Estimated by a model fitted to DFT

NiF2(100) covered by ZrSiO4(110) / ML-r2SCAN+rVV10 / work of separation: 2.1 J/m²
P21212 Pd7Se4(100) on Im-3m Na(110) / ML-r2SCAN+rVV10 / work of separation: 1.6 J/m²
Na(110) on Y2Si2O7(110) (thortveitite structure) / ML-r2SCAN+rVV10 (remark: this method failed a lab check: a work of adhesion's change between two substrates) / work of separation: 0.6 J/m²
Nb2C(100) covered by NiB(111) / ML-r2SCAN+rVV10 / work of separation: 3.6 J/m²
Fd-3m ZnAl2S4(100) on P-4m2 InGaAs2(100) [zincblende (110)] / ML-r2SCAN+rVV10 / work of separation: 0.8 J/m²
CaMg2Bi2(0001) covered by CaB2O4(001) / ML-r2SCAN+rVV10 / work of separation: 0.6 J/m²
MgSe2(100) covered by TaRuSb(110) / ML-r2SCAN+rVV10 / work of separation: 2 J/m²
SnS(100) covered by TiH2(101) / ML-r2SCAN+rVV10 (remark: this method failed a lab check: work of separation) / work of separation: 0.5 J/m²
AgInTe2(110) covered by Ti5Si3(10-10) / ML-r2SCAN+rVV10 (remark: this method failed a lab check: work of separation) / work of separation: 2.1 J/m²
SnO2(100) covered by NaBr(100) / ML-r2SCAN+rVV10 / work of separation: 0.3 J/m²
Ce(001) on Pt-ended delafossite-type PtCoO2(0001) / ML-r2SCAN+rVV10 (remark: this method has passed no lab check, and failed one on pairs that react) / work of separation: 5.7 J/m²
Cu2HgSiSe4(010) covered by Hf2Si(101) / ML-r2SCAN+rVV10 (remark: this method failed a lab check: work of separation) / work of separation: 2.4 J/m²
P63/mmc WB2(0001) on Pnma GeSe(100) / ML-r2SCAN+rVV10 (remark: this method failed a lab check: work of separation) / work of separation: 2.7 J/m²
Nb3Te(111) covered by NiTe2(0001) / ML-r2SCAN+rVV10 / work of separation: 2.5 J/m²
InN(11-20) covered by YB6(110) / ML-r2SCAN+rVV10 (remark: this method failed a lab check: work of separation) / work of separation: 2.6 J/m²
Zn(0001) covered by YB12(111) / ML-r2SCAN+rVV10 / work of separation: 2.5 J/m²